All values below are estimates from a machine-learned model of what the named method would give, not calculations or measurements. Some random noise has been added.

In the estimated r²SCAN+rVV10 description of Co(0001)/LaScO3(100) with H at a coverage of 0.18 ML between film and substrate (remark: this method failed a lab check: a work of adhesion's change between two substrates), the separation energy per unit area (after relaxation, impurity kept on the side that minimizes the energy) is about 1.1 J m-2.
With the estimated r²SCAN+rVV10 functional, the work of separation (relaxed, with the impurity staying on whichever surface gives the lower energy) for Cd(0001) on B-ended AlB2(0001) with 9.2 atoms/nm² of C between them (remark: this method has passed no lab check, and failed one on pairs that react) works out to about 0.6 J m-2.
Here the relaxed work of separation for an overlayer of V(110) on LaAlO3(11-20) with B impurities at 3.7e14 cm⁻² at the buried interface (remark: not checked against measurements) is given by estimated DFT (r2SCAN) as about 2.0 J m-2.
[estimated DFT (r2SCAN)] The relaxed adhesion energy (work per area to split the interface, minimized over which surface keeps the impurity) for a layer of NiAl(110) on a substrate of Mo5Si3(101) with 3/4 ML of C sandwiched between them (remark: not checked against measurements) is 2.0 J m-2.
Based on estimated r²SCAN+rVV10, the impurity-modified work of separation for the Cr(110)/NbN(001) junction incorporating 1.7e14 atoms/cm² of C (remark: this method has passed no lab check, and failed one on pairs that react) is estimated at 2.5 J m-2.
Estimated relaxed separation energy per unit area for the Cu(111)/LaScO3(100) stack with F impurities at 1.3e15 cm⁻² between the layers (remark: not checked against measurements) (estimated DFT (r2SCAN)): about 1.3 J m-2.
Going by estimated r²SCAN+rVV10, the interfacial work of separation (both surfaces relaxed, impurity retained by the one that binds it more strongly) for the Pd(111)/MoO2(100) stack with 7.3e14 F atoms per square centimetre between the layers (remark: this method has passed no lab check, and failed one on pairs that react) should be about 1.0 J m-2.
Going by estimated r²SCAN+rVV10, the work of adhesion (energy per area to part the interface into relaxed surfaces, leaving the impurity where the energy is lower) for Ag(001) in contact with TaSi2(11-21) across an interface containing Al at a dose of 8.7e14 cm^-2 (remark: this method has passed no lab check, and failed one on pairs that react) should be 2.6 J m-2.
[estimated r²SCAN+rVV10] The work of separation for Ga(010) bonded to 4H-type SiC(11-20) with Mg at a coverage of 1.88 ML in between (remark: this method failed its lab check) is 2.3 J m-2.
For the Mo(110)/Si-ended CoSi(111) interface after the addition of 4.0 atoms/nm² of O (remark: not checked against measurements), we find the estimated DFT (r2SCAN) impurity-modified work of separation to be 2.4 J m-2.
The estimated DFT (r2SCAN) number for the work of separation (relaxed, with the impurity staying on whichever surface gives the lower energy) of TiAl(101)/Ti-ended Ti5Si3(10-11) with 4.9e14 S atoms per square centimetre between film and substrate (remark: not checked against measurements) is 1.4 J m-2.
The relaxed interfacial work of separation obtained with estimated DFT (r2SCAN) for the interface between Rh(001) and polar orthorhombic hafnia-type ZrO2(100) containing N at a dose of 5.8e14 cm^-2 (remark: not checked against measurements) is 0.6 J m-2.
We report the estimated r²SCAN+rVV10 work of separation after relaxation for the Bi(0001)-on-LaScO3(010) interface carrying Zr at a coverage of 1.86 ML (remark: this method failed a lab check: a work of adhesion's change between two substrates) as 2.3 J m-2.
Next is a layer of Os(0001) on a substrate of PdCoO2(01-12) with 10.2 F atoms per square nanometre sandwiched between them (remark: this method has passed no lab check, and failed one on pairs that react), where estimated r²SCAN+rVV10 puts the relaxed work of adhesion at 1.4 J m-2.
As for Ag(111) in contact with IrO2(100) across an interface containing S impurities at 9.9e14 cm⁻² (remark: not checked against measurements), the separation energy per unit area (after relaxation, impurity kept on the side that minimizes the energy) with estimated DFT (r2SCAN) comes out at 0.18 J m-2.
The relaxed work of separation (impurity left on the energetically preferred surface) that estimated DFT (r2SCAN) assigns to the Cu(111)/Ti-ended Ti2SC(0001) boundary decorated with O at 0.50 monolayer coverage (remark: not checked against measurements) is 0.62 J m-2.
For a system consisting of a layer of W(110) on a substrate of AlF3(01-12) with Cl impurities at 8.3e14 cm⁻² sandwiched between them (remark: not checked against measurements), the estimated DFT (r2SCAN) relaxed work of separation is 0.19 J m-2.
In the case of the K(110)/Hf-ended HfB2(0001) interface after the addition of 1.1e15 atoms/cm² of F (remark: not checked against measurements), the relaxed separation work from estimated DFT (r2SCAN) is 0.4 J m-2.
